Estimated by a model fitted to DFT

* R-3c InF3(01-12) on Immm CsS(011): ML-predicted r2SCAN+rVV10 work of separation 0.53 J/m²
* anti-CdI2-type Nb2C (01−12)/Co (0001) interface: ML-predicted r2SCAN+rVV10 (remark: this method has passed no lab check, and failed one on pairs that react) work of separation 3.6 J/m²
* Fm-3m NdSe(100) on Pm-3m FeRh(110): ML-predicted r2SCAN+rVV10 work of separation 2.09 J/m²
* chalcopyrite AgAlTe2 (110)/tetragonal ZnF2 (101) stack: ML-predicted r2SCAN+rVV10 work of separation 0.7 J/m²
* hexagonal ZrNi3 (10-10)/hexagonal Nb3S4 (11-20) stack: ML-predicted r2SCAN+rVV10 work of separation 2.2 J/m²
* trigonal Ni2In3 (01-11)/rutile IrO2 (110) stack: ML-predicted r2SCAN+rVV10 work of separation 2.26 J/m²
* R3m NiS(11-20) on P4/mmm NbRu(101): ML-predicted r2SCAN+rVV10 work of separation 3.21 J/m²
* cubic C (100)/tetragonal LaOCl (001) stack: ML-predicted r2SCAN+rVV10 work of separation 0.47 J/m²
* R-3m CuRhO2(01-12) on P42/mnm FeGa3(001): ML-predicted r2SCAN+rVV10 work of separation 2.1 J/m²
* hexagonal MgB2 (10-11)/marcasite-type NiSb2 (101) stack: ML-predicted r2SCAN+rVV10 work of separation 1.66 J/m²
* tetragonal SnO2 (110)/cubic AgBr (110) stack: ML-predicted r2SCAN+rVV10 work of separation 0.81 J/m²
* P-3m1 Sb2Te(0001) on I4/mcm TlInTe2(100): ML-predicted r2SCAN+rVV10 (remark: this method failed a lab check: work of separation) work of separation 0.27 J/m²
* Ce(111) on OsB2(110) (ruthenium diboride structure): ML-predicted r2SCAN+rVV10 (remark: this method has passed no lab check, and failed one on pairs that react) work of separation 3.73 J/m²
* trigonal SrSb2O6 (10-11)/cubic KCl (110) stack: ML-predicted r2SCAN+rVV10 work of separation 0.45 J/m²
* P-3m1 Ni2In3(0001) on P63/mmc AuSn(0001): ML-predicted r2SCAN+rVV10 work of separation 2.88 J/m²
* tetragonal VNi3 (001)/chalcopyrite MgGeP2 (001) stack: ML-predicted r2SCAN+rVV10 (remark: this method failed a lab check: work of separation) work of separation 3.48 J/m²
* hexagonal Zr5Al3C (10-11)/tetragonal PbTiO3 (210) stack: ML-predicted r2SCAN+rVV10 (remark: this method failed a lab check: work of separation) work of separation 2.57 J/m²
* η′-Cu6Sn5 (110)/tetragonal Cu2ZnSnSe4 (100) stack: ML-predicted r2SCAN+rVV10 (remark: this method failed a lab check: work of separation) work of separation 1.33 J/m²
* P4/mmm MnAl(001) on P63/m Si3N4(10-10): ML-predicted r2SCAN+rVV10 (remark: this method failed a lab check: work of separation) work of separation 3.15 J/m²
* bcc Li (100)/orthorhombic Ca2Sn (100) stack: ML-predicted r2SCAN+rVV10 (remark: this method failed a lab check: work of separation) work of separation 0.97 J/m²
* cubic K2PdCl6 (100)/cubic GeTe (100) stack: ML-predicted r2SCAN+rVV10 work of separation 0.18 J/m²
* cubic HoTl (100)/TiSi2 (010) (Cmcm) stack: ML-predicted r2SCAN+rVV10 work of separation 3.15 J/m²
* Pnnm PtGe2(010) on F-43m InP(110): ML-predicted r2SCAN+rVV10 (remark: this method failed a lab check: work of separation) work of separation 1.14 J/m²
* Cmcm ZrGe2(021) on C2 BaTi2O5(10-1): ML-predicted r2SCAN+rVV10 (remark: this method failed a lab check: work of separation) work of separation 1.36 J/m²